Within ML-r²SCAN+rVV10 with HSE06 band edges, Hf-terminated SrHfO₃ (101) (orthorhombic perovskite structure) covered by Mo (110) is found to have an electron barrier of 2.1 eV.